Estimates for ideal, clean interfaces

When a film of YB₂(101̄0) (P6/mmm) on SrTl(111) (Pm3̄m) is calculated with estimated r2SCAN+rVV10, the separation work is 2.38 J/m².
When I4/mmm In(101) on Pm-3m HoTl(100) is calculated with estimated r2SCAN+rVV10, the separation work is 2.09 J/m².
When a film of FePt(001) (P4/mmm) on Ti₅Si₃(101̄0) (P6₃/mcm) is calculated with estimated r2SCAN+rVV10, the separation work is 4.72 J/m².
We ran estimated r2SCAN+rVV10 on a film of Ni(111) (Fm3̄m) on SrGeTeO₆(112̄2) (P312) (remark: this method failed a lab check: work of separation) and found that its separation work is 1.8 J/m².